Surrogate-model predictions

Calculations on Sb(i) in the +5 charge state in ZrO2 (P42/nmc) (tetragonal) with ML-HSE06 yield a migration barrier of 2.84 eV.